Machine-learning estimates, not calculations

[surrogate r2SCAN+rVV10] P63/mmc Ru(0001) on Pm-3m CsCl(110) (remark: this method failed a lab check: work of separation): work of separation W_sep = 0.59 J/m²
[surrogate r2SCAN+rVV10] R-3m Pt2Te3(0001)/Fd-3m C(110) (remark: this method failed a lab check: work of separation): work of separation W_sep = 1.63 J/m²
[surrogate r2SCAN+rVV10] Fm-3m Ca(111)/Pm-3m TmAu(110): work of separation W_sep = 1.54 J/m²
[surrogate r2SCAN+rVV10] P-62m TaN(10-10)/I41md TaAs(101): work of separation W_sep = 3.17 J/m²
[surrogate r2SCAN+rVV10] Im-3m K(110) on F-43m ScAuSn(110) (remark: this method failed a lab check: work of separation): work of separation W_sep = 1.16 J/m²
[surrogate r2SCAN+rVV10] I-42m NiSi3P4(100)/Fm-3m SrSe(100): work of separation W_sep = 0.34 J/m²
[surrogate r2SCAN+rVV10] Cmcm ZrSi2(010)/C2/c ZnSiO3(110) (remark: this method failed a lab check: work of separation): work of separation W_sep = 1.96 J/m²
[surrogate r2SCAN+rVV10] Pnma Ni3B(001)/Im-3m Li(100): work of separation W_sep = 2.78 J/m²
[surrogate r2SCAN+rVV10] I4/mmm TiAl3(112)/Fm-3m HfB12(110): work of separation W_sep = 4.08 J/m²
[surrogate r2SCAN+rVV10] P4/mmm MnPt(110)/I4/mcm W2B(211): work of separation W_sep = 4.29 J/m²
[surrogate r2SCAN+rVV10] P63/mmc Hf(10-11)/F-43m NiMnSb(110): work of separation W_sep = 3.3 J/m²
[surrogate r2SCAN+rVV10] Pm-3m FeNi3(100) on Fm-3m ThN(100): work of separation W_sep = 2.97 J/m²